ML-HSE06 + SOC gives the AlAs/InP heterojunction, coherently strained to (001)-oriented In0.5625Ga0.4375As (remark: this method failed a lab check) a barrier height for electrons going from AlAs to InP of -0.33 eV.
ML-r²SCAN+rVV10 gives K3In2BS5 (P2, No. 3) a hole effective mass of 2.72 mₑ.
ML-r²SCAN+rVV10 with HSE06 band edges gives monolayer ZrS2 on Pd(111) (remark: this method failed a lab check) a barrier height ΦBn of 0.62 eV.
ML-HSEsol predicts that HgCd16Zn7Te16S8 (Pm) has a predicted band-gap energy of 1.45 eV.
ML-DFT-r2SCAN predicts that Nd4Y8Sn3C9 (P6_3/mmc, No. 194) has a shear modulus μ of 54 GPa.
ML-r²SCAN+U predicts that K4AgCuSiF12 (P2/m, No. 10) has a shear modulus μ of 14.4 GPa.
ML-r²SCAN+D3 predicts that amorphous Ge38As10Si9Se43 (remark: a learned potential made the glass) has a predicted E_gap (excl. tail states) of 1.44 eV.
ML-HSE06, on the structure from r²SCAN gives Sr2AuRhO6 (C2/m, No. 12) an ε_inf of 6.22.